Approximate values from a learned model for known or invented materials.

| crystal | symmetry | case | method | remark | result |
|---|---|---|---|---|---|
| Ho(OH)2Br | P21/m | - | ML-r2SCAN+rVV10 | - | hole mass 1.21 m_0 |
| SrZr₀.₇₅Hf₀.₂₅O₃/Sr₀.₅Pb₀.₅HfO₃ heterostructure grown on SrZr₀.₇₅Hf₀.₂₅O₃(001) | - | - | an ML model of a dielectric-dependent hybrid + spin-orbit coupling | this method failed a lab check | conduction band offset ΔE_c (positive if lower in SrZr₀.₇₅Hf₀.₂₅O₃) -0.49 eV |
| Al4 Sb4 Te1 Zn1 | Cm | - | ML-r2SCAN+rVV10 | - | ΔH_f -0.28 eV atom⁻¹ |
| Ag1 Au1 S1 | Cmcm | - | ML-HSE06 with spin-orbit coupling where it matters, averaged at 300 K, over all directions | - | direction-averaged hole mass from HSE06 0.45 m_0 |
| Pnma Ni2Si(001) on F-43m AlP(110) | - | - | ML-r2SCAN+rVV10 with HSE06 band edges | this method failed a lab check | Schottky barrier height for electrons 0.77 eV |
| ordered Y₂MgSe₁.₅S₁.₅ | Fmm2 | - | ML-r2SCAN+rVV10 | without LO-TO splitting | highest phonon wavenumber at q = 0 (without LO–TO splitting) 335 cm^-1 |
| Ti5V10Fe4Au6 | I4mm | - | ML-r²SCAN | - | modulus of elasticity in shear 59 GPa |
| B1 S1 Sc2 | R3̄m | - | ML-r²SCAN | - | predicted band-gap energy 0.00 eV |
| Nd2 S1 Si1 | C2/c | - | ML-r²SCAN | 4f levels left out | predicted band-gap energy 0.00 eV |
| Ga6 In2 Zn1 Zr3 | I4/mmm | - | ML-r2SCAN+rVV10 | - | bulk modulus B 103 GPa |
| LaYGeO6 | C2/c | neutral Y vacancy, Y-rich | ML-r²SCAN | - | formation energy E_f 14.08 eV |
| Fm-3m LaH2(110) on F-43m CdTe(110) | - | - | ML-r2SCAN+rVV10 with HSE06 band edges | this method failed a lab check | Schottky barrier height for electrons -0.07 eV |
| Ba2 Cu1 Li6 O6 | P2₁/c | - | ML-r²SCAN | - | static k value 14.4 |
| platinum(001) on dinickel silicide (100) (Co2Si type) | - | - | ML-r2SCAN+rVV10 | this method failed a lab check | W_sep 4.16 J/m^2 |
| β-Al0.25In0.25Ga1.5O3/β-Al0.75Ga1.25O3 on β-In0.25Ga1.75O3(010) | - | - | an ML model of a dielectric-dependent hybrid + spin-orbit coupling | this method failed a lab check | conduction band offset ΔE_c (positive if lower in β-Al₀.₂₅In₀.₂₅Ga₁.₅O₃) 0.70 eV |
| rhombohedral Pt₃Te₄(0001) on a cubic tantalum nitride (100) substrate | - | - | ML-r2SCAN+rVV10 | this method failed a lab check | W_sep 1.20 J/m^2 |
| Ir3Tc on amorphous ZrO2 with 7 O/nm² between them | - | - | ML-r²SCAN | a learned potential made the glass; this method failed a lab check | effective metal work function 5.58 eV |
| Al1 B1 O3 | C2/m | (201̄) facet | ML-r²SCAN | - | ionization potential 7.78 eV |
| Y4GeAs2Te | P2/m | - | ML-r²SCAN | - | modulus of elasticity in shear 48.1 GPa |
| Bi1 Nd1 O3 | Fmm2 | (113) facet, from the bulk band edges | ML-r²SCAN | 4f levels left out | ionization potential 5.16 eV |
| VPd₃ on a β-Ga₂O₃(2̄01) substrate | - | - | ML-r²SCAN | - | interface energy E_int 1.21 J/m^2 |
| Bi2 Cs1 Pt2 | C2/m | (001) facet | ML-r2SCAN+rVV10 | - | surface formation energy 0.32 J/m^2 |
| Ba2 Hf1 O4 | Imma | O vacancy migration, ion charge: -2, path: the easiest | ML-r2SCAN on a learned potential's paths | - | E_m 0.51 eV |
| BaHf0.25Ti0.75O3/AgTaO3 on Ba0.5Pb0.5TiO3(001) | - | - | an ML model of a dielectric-dependent hybrid + spin-orbit coupling | this method failed a lab check | valence band offset ΔE_v (positive if lower in AgTaO₃) -0.51 eV |